Output of a DFT surrogate for known or invented materials

compound & space group & case & functional & remark & result \\
\hline
K2Hg(BrO3)2(VO3)2 & C2/m & - & ML-r2SCAN & - & m$_h$* 8 m_e \\
HgNiO$_2$ & Cm & substitutional Pm on the Ni site (PmNi) & ML-HSE06 & further charges may be stable; 4f levels left out & (+/0) charge transition level above the VBM 1.5 eV \\
W & Pm-3n & dilute Au solute & ML-r2SCAN & - & solution energy referenced to the solute's elemental chemical potential 1.4 eV \\
PbF$_4$ (001) [I4/mmm] grown on Ba$_3$P$_4$ (110) [Fdd2] & - & - & ML-r2SCAN+rVV10 with HSE06 band edges & - & valence band discontinuity ΔE$_v$ (positive if higher in PbF$_4$) -3.5 eV \\
cubic antiperovskite Ca$_3$PN & - & neutral missing N atom (VN), N-rich & ML-r2SCAN & - & E$_f$ 3.6 eV \\
Mg$_2$NiIrO$_6$ & R3 & at 300 K & ML-r2SCAN & - & lattice thermal conductivity κ$_l$ in the absence of isotopic disorder 10 W/m-K \\
Zn$_2$TiSnN$_4$ & P6$_3$/mmc & - & ML-r2SCAN & - & enthalpy of formation -0.4 eV atom⁻¹ \\
Ca$_2$LuGa$_3$ZrSi$_2$O$_{14}$ & C2 & - & ML-HSE06 & - & static relative permittivity 17 \\
NdBO$_3$ (011) [Pnma] grown on GeO$_2$ (100) [P4$_2$/mnm] & - & - & ML-r2SCAN+rVV10 with HSE06 band edges & 4f levels left out & valence band discontinuity ΔE$_v$ (positive if higher in NdBO$_3$) 2.8 eV \\
BiZr9Te17 & P3m1 & (10-16) surface & ML-r2SCAN+rVV10 & - & E$_{surf}$ 0.3 J/m^2 \\
Na (110) coating on ZrSiO$_4$ (100) & - & - & ML-r2SCAN+rVV10 & this method failed a lab check & work of separation W$_{sep}$ 0.7 J/m^2 \\
barium fluoride (BaF$_2$) & Fm$\bar{3}$m & substitutional K on the Ba site (KBa) & ML-HSE06 & further charges may be stable & (0/−) charge transition level above the VBM 1.3 eV \\
NaCa3Mn4HSi8O23 & P1 & neutral Si vacancy, Si-rich & ML-r2SCAN+U & - & E$_f$ 3.9 eV \\
Sr$_3$Au$_3$Al$_2$ & Cmcm & (110) facet & ML-PBEsol & - & E$_{surf}$ 0.7 J/m^2 \\
junction between Hg$_{0.5}$Cd$_{0.5}$S and Zn$_{0.75}$Cd$_{0.25}$S$_{0.375}$Te$_{0.625}$, pseudomorphic on In$_{0.5}$Ga$_{0.5}$P(001) & - & - & ML-HSE06 with spin–orbit coupling & this method failed a lab check & valence band discontinuity ΔE$_v$ (positive if higher in Hg$_{0.5}$Cd$_{0.5}$S) -0.9 eV \\
CaHf$_6$N$_9$ & P$\bar{3}$m1 & - & ML-r2SCAN & - & modulus of elasticity in shear 68 GPa \\
Fe$_2$Cu$_3$Bi & P$\bar{3}$m1 & (01$\bar{1}$1) facet & ML-r2SCAN & - & workfunction 4.2 eV \\
La$_7$InSe$_5$ & Cmcm & - & ML-HSE06 & - & estimated bandgap energy 0.0 eV \\
Pr$_3$Al$_4$Fe$_7$Si$_3$ & P$\bar{4}$3m & - & ML-r2SCAN & without LO-TO splitting & maximum zone-center phonon frequency (no LO-TO splitting) 375 cm^-1 \\
Hf$_{0.53}$Nb$_{0.25}$Zr$_{0.15}$Al$_{0.07}$O$_{2.09}$ glass & - & - & ML-r2SCAN with HSE06's shift & a learned potential made the glass; this method failed a lab check & estimated Tauc band gap 4.4 eV \\
CuZn(110) on TiO2(100) (rutile structure) & - & - & ML-r2SCAN+rVV10 with HSE06 band edges & - & n-type barrier height 0.3 eV \\
Gd$_4$Zn$_2$O$_7$ & P4$_2$/nnm & - & ML-r2SCAN+U+rVV10 & - & modulus of elasticity in shear 53 GPa \\
RbScIn2Cl6 & Pbcm & at 300 K & ML-r2SCAN+rVV10 & - & lattice thermal conductivity κ$_l$ in the absence of isotopic disorder 0.3 W/m-K \\
PtIn$_2$Te$_5$ & Im$\bar{3}$m & - & ML-HSE06 & - & estimated bandgap energy 0.0 eV \\
single-layer InSe in contact with IrO$_2$ (110) & - & - & ML-r2SCAN+rVV10 & - & unrelaxed separation energy per unit area 0.6 J/m^2 \\
Mn$_7$PbO$_{12}$ & Pa$\bar{3}$ & - & ML-r2SCAN+U & - & enthalpy of formation -1.9 eV atom⁻¹ \\
KLiZn$_3$O$_4$ & Cm & - & ML-r2SCAN & - & m$_h$* 2.6 m_e \\
BaRuZn2In & P4/mmm & - & ML-r2SCAN & - & B$_0$ 68 GPa \\
Ti$_3$Ta$_2$Ge$_3$ & P6$_3$/mcm & (11$\bar{2}$0) facet & ML-r2SCAN & - & E$_{surf}$ 2.1 J/m^2 \\
BaAcFe$_2$O$_5$ & P1 & - & ML-r2SCAN & - & average linear thermal expansivity at T = 300 K 12 ×10⁻⁶ K⁻¹ \\
Au & Fm-3m & dilute Ag solute & ML-r2SCAN & - & solution energy referenced to the solute's elemental chemical potential -0.2 eV \\
VCu21Pd27Au12 & R3m & - & ML-r2SCAN & - & enthalpy of formation -0.1 eV atom⁻¹ \\